Estimated by a model fitted to DFT

With ML-r2SCAN+rVV10, we obtain for Cu3Au (111) on a WO2 (111) substrate (remark: this method has passed no lab check, and failed one on pairs that react) a work of separation of 1.83 J/m². With ML-r2SCAN+rVV10, we obtain for orthorhombic SrH2 (100) on a cubic ZnSe (110) substrate a work of separation of 1.02 J/m².